Rough figures, taken from calculations and perturbed at random.

The approximate HSE06 prediction for the E_bind (positive means attraction) for neutral defects of the complex formed by an aluminum substitutional on hafnium and a titanium substitutional on hafnium in ferroelectric orthorhombic hafnia is about -0.47 eV.
Method: approximate HSE06; property: E_bind (positive means attraction) for neutral defects; structure: the complex formed by nitrogen at a substitutional site and platinum at a substitutional site in silicon-I; value: about 1.51 eV.
The value we adopt for the approximate HSE06 E_bind (positive means attraction) for neutral defects of the complex formed by an oxygen substitutional on phosphorus and an indium vacancy in zinc blende indium(III) phosphide (remark: O_P–v_In can rearrange into a lower defect; v_In(0) can rearrange into a lower defect; the host may rearrange around v_In(0); v_In can rearrange into a lower defect) is 1.50 eV.
Applied to the complex formed by a magnesium substitutional on scandium and a nitrogen substitutional on oxygen in bixbyite scandia, approximate HSE06 gives the E_bind (positive means attraction) for neutral defects as 2.04 eV.
